Estimates, from a fitted model

-- ML-estimated heat of formation of FeTl2SiSe4 is -0.38 eV/at.